Surrogate-model predictions for materials that may not exist (not simulated directly):

According to ML-r²SCAN, a neutral nitrogen vacancy defect in GeSi6N4 [No. 4] (N-rich regime) has an E_f of 4.84 eV.